Surrogate-model predictions

tetragonal Hf₂Si(211)/cubic RuAl(110)
functional: ML-r2SCAN+rVV10
work of separation per unit area: 4.38 J m⁻²

cubic ScRh₃(110)/orthorhombic HfGe₂(010)
functional: ML-r2SCAN+rVV10
work of separation per unit area: 4.7 J m⁻²

cubic Pt(110)/cubic ScAl₃(111)
functional: ML-r2SCAN+rVV10
work of separation per unit area: 4.9 J m⁻²

tetragonal NbAs(101)/orthorhombic Ba₃P₄(110)
functional: ML-r2SCAN+rVV10
remark: this method failed a lab check: work of separation
work of separation per unit area: 1.76 J m⁻²

F-43m InP(111)B on R-3m KYS2(0001)
functional: ML-r2SCAN+rVV10
work of separation per unit area: 0.59 J m⁻²

Sr(001)/caesium chloride-structured RuSi(110)
functional: ML-r2SCAN+rVV10
remark: this method has passed no lab check, and failed one on pairs that react
interface separation energy: 1.77 J m⁻²

TiSi₂(001) [Fddd]/hexagonal WS₂(0001)
functional: ML-r2SCAN+rVV10
remark: this method failed a lab check: work of separation
work of separation per unit area: 0.59 J m⁻²

tetragonal In(110)/tetragonal CaMoO₄(101)
functional: ML-r2SCAN+rVV10
remark: this method failed a lab check: work of separation
work of separation per unit area: 0.5 J m⁻²

NiAl(110)/CuAl2-structured Ta₂Si(112)
functional: ML-r2SCAN+rVV10
remark: this method has passed no lab check, and failed one on pairs that react
interface separation energy: 3.28 J m⁻²

Pnma GeS(100) on R-3m SnSb2Te4(0001)
functional: ML-r2SCAN+rVV10
work of separation per unit area: 0.32 J m⁻²

cubic ThSe(100)/cubic TbHg(100)
functional: ML-r2SCAN+rVV10
work of separation per unit area: 1.69 J m⁻²

cubic Ca(111)/rhombohedral RbHoO₂(0001)
functional: ML-r2SCAN+rVV10
remark: this method failed a lab check: work of separation
work of separation per unit area: 0.17 J m⁻²